Surrogate-model predictions

- wurtzite zinc monoxide, Mn in an interstitial position adjacent to vanadium in an interstitial position: surrogate HSE06 hybrid DFT binding energy of the complex (EF at midgap, positive = bound) -0.54 eV
- bulk 2H-MoS2, Sn on Mo's site next to Ti on Mo's site: ML-predicted HSE06 binding energy of the -2 complex -0.04 eV